Formula	Space group	Method	Result
Li2B6O9F2	Cc	ML-DFT-r2SCAN	largest squared electromechanical coupling factor for thickness-shear vibration 4 %
Li4CrSiO6	R-3	ML-r2SCAN+U shifted to the HSE06 gap	refractive index n (λ → ∞) 1.9